These calculated values have been blurred a little, so none is exact

Compound	Space group	System	Theory	Remark	Pair binding energy for (La_Hf–Si_Hf)• formed from La_Hf× + Si_Hf• (positive if bound) [eV]
polar orthorhombic hafnium oxide	#29	La–Si defect pair (La_Hf–Si_Hf)	approximate DFT-HSE06	the host may rearrange around La_Hf–Si_Hf(+1)	1